Estimated by a model fitted to DFT

At the estimated HSE06 level, the nearest-neighbour configuration of substitutional C on the O site and a single W atom replacing Hf in monoclinic HfO2 (space group P21/c) shows a binding energy (positive if they attract) (C_O(+3) + W_Hf(+1) → C_O–W_Hf(+4)) of 0.51 eV.
At the ML-predicted HSE06 level, the 1NN complex of the W_Al substitutional defect with Si on the Al sublattice in θ-Al2O3 shows a complex binding energy for total charge +3 of -0.86 eV.
According to ML-predicted HSE06, Sn on Si's site next to Zn on Zr's site in zircon, ZrSiO4 has a binding energy when E_F lies at mid-gap of 0.31 eV.
According to ML-HSE06, the Ta_Mo-Ti_Mo pair in 2H-MoS2 (remark: shallow levels aren't counted) has a transition level below conduction band (-2/-3) of 0.3 eV.
At the surrogate HSE06 level, interstitial F next to interstitial K in quartz (SiO2) (space group P3221) (remark: shallow levels aren't counted) shows a ε(0/-2) measured down from the conduction band edge of 0.37 eV.
According to ML-HSE06, the nearest-neighbour pair of an interstitial Li atom and Be occupying one C site in 4H-SiC has an energy gain upon Be_C(-1) + Li_i(+1) → Be_C–Li_i(0) of 1.42 eV.
At the surrogate r2SCAN level, Zr interstitial in charge state +4 in YOF (space group R-3m) (rhombohedral) shows a long-range migration barrier of 2.14 eV.
At the ML-estimated HSE06 level, an interstitial Li atom and the Cr_i defect side by side in wurtzite GaN (space group P63mc) shows a binding energy of the complex formed via Cr_i(+3) + Li_i(+1) → Cr_i–Li_i(+4) of -1.13 eV.
At the ML-predicted HSE06 level, the P_Zn-H_i complex in zinc-blende ZnS shows a binding energy (positive if they attract) (P_Zn(0) + H_i(-1) → P_Zn–H_i(-1)) of 1.02 eV.
At the ML-HSE06 level, one Li atom in an interstitial position paired with the Si_i defect at nearest-neighbour distance in diamond cubic Si (space group Fd-3m) (remark: shallow levels aren't counted) shows a transition level below conduction band (+1/0) of 0.54 eV.
At the estimated HSE06 level, interstitial F directly beside the W-on-Zr substitution in monoclinic ZrO2 (space group P21/c) (remark: shallow levels aren't counted) shows a E(+1/0) − E_VBM of 3.15 eV.
At the estimated r2SCAN level, the +1 state of vacancy-assisted Cl on N sites (with V_N) in Si2N2O (space group Cmc21) (orthorhombic) shows a migration barrier of 4.71 eV.
At the estimated HSE06 level, the nearest-neighbour configuration of O at an interstitial site and one Mg atom in place of a host B atom in c-BAs shows a neutral complex dissociation energy of 0.44 eV.
According to ML-predicted HSE06, the Li-on-Ga substitution adjacent to the Ag-on-Ga substitution in beta-Ga2O3 (space group C2/m) has a binding energy of the neutral pair of 1.35 eV.
At the surrogate r2SCAN level, Au interstitial carrying total charge +1 in GaP (zinc-blende) shows an activation energy for migration of 0.52 eV.
According to ML-r2SCAN, the +3 state of the As interstitial in ZnSe (zinc-blende) has a migration energy of 1.03 eV.